Output of a DFT surrogate for possibly hypothetical materials

Task: estimate the ML-DFT (r2SCAN) result for Rh₄TcO₈ (space group R-3m).
Answer: predicted electronic band gap 0.2 eV

Task: estimate the ML-DFT (r2SCAN) result for a single aluminum impurity atom in Mn (manganese metal) (space group P6/mmm).
Answer: enthalpy of dissolution of the solute from its elemental form -0.7 eV

Task: estimate the ML-HSE06+SOC result for the In₀.₅₆₂₅Ga₀.₄₃₇₅As/Zn₀.₁₈₇₅Mg₀.₈₁₂₅Se interface, coherently strained to (001)-oriented AlAs₀.₃₇₅Sb₀.₆₂₅ (remark: this method failed a lab check).
Answer: conduction band offset ΔE_c (positive if lower in the first layer) 1.0 eV

Q: What does ML-r2SCAN+rVV10 give for Mg₂Cr₂S₅ (space group P2/m)?
A: The CBM effective mass is 1.3 m_0.

Q: What does ML-r2SCAN with HSE06 band edges give for a ruthenium diboride contact to aluminum nitride (000-1) (remark: this method failed a lab check)?
A: The n-type Schottky barrier is 1.8 eV.

Task: estimate the ML-DFT (r2SCAN) result for Li₂In₄Ga₉Cu₅ (space group R-3m).
Answer: ΔE_f -0.1 eV/atom

Task: estimate the ML-DFT (r2SCAN) result for a-SiO₂/a-HfO₂ (oxide layer: 50% La + 50% Bi) (remark: a learned potential made the glass; this method failed a lab check; the HfO2 is largely crystalline).
Answer: V_t shift -0.71 V

Q: What does ML-r2SCAN+rVV10 give for C₁₁H₁₃N₅ (space group P-1)?
A: The CBM effective mass is 6 m_0.

Q: What does an ML model of the study of a defect (r2SCAN, against HSE06's band edges) give for an iron substitutional on germanium (Fe_Ge) in AlGa₃Ge₄O₁₂ (space group P2₁2₁2) (remark: further charges may be stable)?
A: The defect formation enthalpy at mid-gap E_F under the growth conditions most favourable to the defect is 1.2 eV.

Q: What does ML-DFT (r2SCAN) give for Y4Si3S12 (space group P3)?
A: The total (electronic + ionic) dielectric constant is 16.

Q: What does ML-r2SCAN+rVV10 give for Ir(001) on NbSi2(0001) (C40 structure) (remark: this method failed a lab check)?
A: The W_sep is 5.8 J/m^2.

Q: What does ML-r2SCAN+rVV10 with HSE06 band edges give for P-3m1 Ag2F(01-11) on Pn-3m Cu2O(110) (remark: this method failed a lab check)?
A: The n-type Schottky barrier is 1.0 eV.